These calculated values have been blurred a little, so none is exact

approximate HSE06 predicts that Zr on Hf's site next to a vacancy of O in polar orthorhombic HfO2 has a location of ε(-1/-2) above the valence band edge of 5.1 eV.